Learned estimates of DFT results for possibly hypothetical materials.

InY2CrO6 [C2/c] by ML-r2SCAN meta-GGA => elastic stiffness constant C12 123 GPa
Y2Rh2Zn [C2/c] by ML-r2SCAN meta-GGA => width of the hyperbolic frequency range 0.000 eV
ErSi/c-BN (001) interface by ML-r2SCAN with HSE06 band edges (remark: this method failed a lab check; 4f levels left out) => Schottky barrier to the valence band 2.47 eV
TiSe (10-10)/Cu (110) interface, fit 2 by ML-r2SCAN+rVV10 => work function of the film minus that of the substrate -0.59 eV
C4H6CuN8 [P2_1/c, #14] by ML-r2SCAN+rVV10 => elastic stiffness constant C66 6.7 GPa
Co2TeO3 [C2/c, #15] by ML-r2SCAN+U => zero-point energy 54.4 meV per atom
F-43m CuCl(110) on C2/m NiPS3(001) by ML-r2SCAN+rVV10 => shortest distance across the interface 3.05 Å
VTaCa2O6 [P-1, #2] by ML-r2SCAN+U => electron density-of-states effective mass 1.73 m₀